Estimates for ideal, clean interfaces

Pm-3m ThRh3(111)/Fm-3m NiSi2(111) interface by estimated r2SCAN+rVV10 => work of separation 3.64 J/m²
Fm-3m TiC(100) on Pa-3 RuSe2(100) by estimated r2SCAN+rVV10 (remark: this method failed a lab check: work of separation) => work of separation 0.92 J/m²